ML-r2SCAN+rVV10 with HSE06 band edges gives the nickel ditelluride/single-layer platinum disulfide junction (remark: this method failed a lab check) a barrier height ΦBn of 0.68 eV.